Approximate values from a learned model for known or invented materials

OsO2/SiGe (110) stack by ML-r2SCAN → interface energy -4.02 J/m²